Surrogate-model predictions for known or invented materials.

Q: What does ML-r2SCAN+rVV10 give for P-3m1 HgCl2 (0001) covered by P63/mmc SrAgP (10-12) (remark: this method failed a lab check)?
A: The W_sep is 0.96 J m⁻².

Q: What does ML-r2SCAN+rVV10 give for Pnna GeAsSe (001) covered by I4/mcm Fe2B (001) (remark: this method failed a lab check)?
A: The W_sep is 1.67 J m⁻².

Q: What does ML-r2SCAN+rVV10 give for F-43m InP(110) on P42/mbc SeO2(100) (remark: this method failed a lab check)?
A: The W_sep is 0.48 J m⁻².

Q: What does ML-r2SCAN+rVV10 give for R-3m Bi2Te2Se (0001) covered by P-421m BaSe3 (100) (remark: this method failed a lab check)?
A: The W_sep is 0.26 J m⁻².

Task: estimate the ML-r2SCAN+rVV10 result for P42/nmc ZrO2(101) on Pnma YScO3(100) (remark: this method failed a lab check).
Answer: W_sep 2.39 J m⁻²

Task: estimate the ML-r2SCAN+rVV10 result for I4/mmm BaO2 (001) covered by R-3m SmSI (0001) (remark: this method failed a lab check).
Answer: W_sep 0.25 J m⁻²

Task: estimate the ML-r2SCAN+rVV10 result for I-42d CuAlS2 (101) covered by Pm-3m BaNbO3 (100) (remark: this method failed a lab check).
Answer: W_sep 1.16 J m⁻²

Task: estimate the ML-r2SCAN+rVV10 result for C2/m Y2Si2O7(010) on I41/a HfGeO4(001) (remark: this method failed a lab check).
Answer: W_sep 1.31 J m⁻²

Task: estimate the ML-r2SCAN+rVV10 result for P63/mmc MoS2 (0001) covered by R-3m Bi2Te3 (0001) (remark: this method failed a lab check).
Answer: W_sep 0.26 J m⁻²

Task: estimate the ML-r2SCAN+rVV10 result for Fm-3m HoAs (100) covered by Pm-3m SrTiO3 (100) (remark: this method failed a lab check).
Answer: W_sep 1.42 J m⁻²

Task: estimate the ML-r2SCAN+rVV10 result for P-3m1 PtTe2(0001) on P-3m1 La2O3(0001) (remark: this method failed a lab check).
Answer: W_sep 0.39 J m⁻²

Q: What does ML-r2SCAN+rVV10 give for R-3c InF3 (01-12) covered by P-4m2 Si3Ge (112) [diamond structure (110)], fit 2 (remark: this method failed a lab check)?
A: The W_sep is 1.43 J m⁻².